Zn12GaPd2Pt15 in Immm by ML-r²SCAN => states at the Fermi level 0.260 per eV per atom
CuAl6Si2 in P-62m by ML-r²SCAN => states at the Fermi level 0.310 per eV per atom
Y3Ir in P2/c by ML-r²SCAN => states at the Fermi level 0.91 per eV per atom
Sr5Al2Bi6 in Pbam by ML-r2SCAN+rVV10 => states at the Fermi level 0.085 per eV per atom
Y13Mg5Cu2Ir34 in Immm by ML-r²SCAN => states at the Fermi level 0.73 per eV per atom
Y12Ge6Te in Im-3 by ML-r²SCAN => states at the Fermi level 0.621 per eV per atom
Ba2Sr2V3O10 in P4/mmm by ML-r²SCAN => states at the Fermi level 0.191 per eV per atom
La2CoIrSb in Cmcm by ML-r²SCAN => states at the Fermi level 0.488 per eV per atom
MgSi4Se8 in F-43m by ML-r2SCAN+rVV10 => states at the Fermi level 0.312 per eV per atom
Hf4AgP in P4/mcc by ML-r²SCAN => states at the Fermi level 0.692 per eV per atom
SrCa3Hf2InSn in Imm2 by ML-r²SCAN => states at the Fermi level 0.490 per eV per atom
PdNiAl3 in P1 by ML-r²SCAN => states at the Fermi level 0.222 per eV per atom